Properties predicted by machine learning for known or invented materials (not simulated directly).

When melt-quenched amorphous Mg–As–Se (48 at.% Mg, 16 at.% As and 36 at.% Se) is calculated with ML-DFT-r2SCAN (remark: a learned potential made the glass), the static dielectric constant is 12.
When melt-quenched amorphous aluminum lanthanum germanium oxide (La/(Al+La+Ge) = 0.21, Ge/(Al+La+Ge) = 0.13) is calculated with ML-DFT-r2SCAN (remark: a learned potential made the glass), the static dielectric constant is 12.
We ran ML-DFT-r2SCAN on amorphous Si62Na21Ge17 oxide (remark: a learned potential made the glass) and found that its static dielectric constant is 5.3.
When melt-quenched amorphous zirconium magnesium oxide (Mg/(Zr+Mg) = 0.43) is calculated with ML-DFT-r2SCAN (remark: a learned potential made the glass), the static dielectric constant is 19.
When melt-quenched amorphous tin hafnium oxide (Sn0.66Hf0.34O2) is calculated with ML-DFT-r2SCAN (remark: a learned potential made the glass), the static dielectric constant is 16.
We ran ML-DFT-r2SCAN on melt-quenched amorphous phosphorus zinc aluminum indium oxide (Zn/(P+Zn+Al+In) = 0.23, Al/(P+Zn+Al+In) = 0.15, In/(P+Zn+Al+In) = 0.14) (remark: a learned potential made the glass) and found that its static dielectric constant is 7.3.
When melt-quenched amorphous hafnium tantalum oxide (Ta/(Hf+Ta) = 0.3) is calculated with ML-DFT-r2SCAN (remark: a learned potential made the glass), the static dielectric constant is 19.
When amorphous Ni oxide is calculated with ML-DFT-r2SCAN (remark: a learned potential made the glass), the static dielectric constant is 12.
We ran ML-DFT-r2SCAN on melt-quenched amorphous indium hafnium zinc oxide (Hf/(In+Hf+Zn) = 0.2, Zn/(In+Hf+Zn) = 0.11) (remark: a learned potential made the glass) and found that its static dielectric constant is 17.
When melt-quenched amorphous GaNaON (39.1 at.% Ga, 4.3 at.% Na, 48.1 at.% O and 8.5 at.% N) is calculated with ML-DFT-r2SCAN (remark: a learned potential made the glass), the static dielectric constant is 11.
When melt-quenched amorphous HfYON (21.2 at.% Hf, 20.4 at.% Y, 29.2 at.% O and 29.2 at.% N) is calculated with ML-DFT-r2SCAN (remark: a learned potential made the glass), the static dielectric constant is 22.
We ran ML-DFT-r2SCAN on melt-quenched amorphous bismuth zirconium oxide (Zr/(Bi+Zr) = 0.42) (remark: a learned potential made the glass) and found that its static dielectric constant is 25.
When melt-quenched amorphous tungsten titanium oxide (Ti/(W+Ti) = 0.28) is calculated with ML-DFT-r2SCAN (remark: a learned potential made the glass), the static dielectric constant is 14.
When melt-quenched amorphous GeON (36 at.% Ge, 48 at.% O and 16 at.% N) is calculated with ML-DFT-r2SCAN (remark: a learned potential made the glass), the static dielectric constant is 8.
We ran ML-DFT-r2SCAN on melt-quenched amorphous titanium lanthanum zirconium oxide (La/(Ti+La+Zr) = 0.34, Zr/(Ti+La+Zr) = 0.06) (remark: a learned potential made the glass) and found that its static dielectric constant is 27.
When amorphous Si36Ge22La22In20 oxide is calculated with ML-DFT-r2SCAN (remark: a learned potential made the glass), the static dielectric constant is 11.
We ran ML-DFT-r2SCAN on melt-quenched amorphous Ga–Te–S (51 at.% Ga, 32 at.% Te and 17 at.% S) (remark: a learned potential made the glass) and found that its static dielectric constant is 16.
When amorphous Mo59Hf32Ba9 oxide is calculated with ML-DFT-r2SCAN (remark: a learned potential made the glass), the static dielectric constant is 13.
When melt-quenched amorphous HfZrON (25 at.% Hf, 13.5 at.% Zr, 30.8 at.% O and 30.8 at.% N) is calculated with ML-DFT-r2SCAN (remark: a learned potential made the glass), the static dielectric constant is 27.
When amorphous Si60Ge40 oxide is calculated with ML-DFT-r2SCAN (remark: a learned potential made the glass), the static dielectric constant is 4.4.
We ran ML-DFT-r2SCAN on melt-quenched amorphous hafnium lanthanum aluminum oxide (La/(Hf+La+Al) = 0.25, Al/(Hf+La+Al) = 0.23) (remark: a learned potential made the glass) and found that its static dielectric constant is 19.
When melt-quenched amorphous lanthanum titanium aluminum oxide (Ti/(La+Ti+Al) = 0.3, Al/(La+Ti+Al) = 0.16) is calculated with ML-DFT-r2SCAN (remark: a learned potential made the glass), the static dielectric constant is 22.
We ran ML-DFT-r2SCAN on amorphous Sr42Sn39Bi19 oxide (remark: a learned potential made the glass) and found that its static dielectric constant is 15.
We ran ML-DFT-r2SCAN on amorphous Si51K40Hf9 oxide (remark: a learned potential made the glass) and found that its static dielectric constant is 6.8.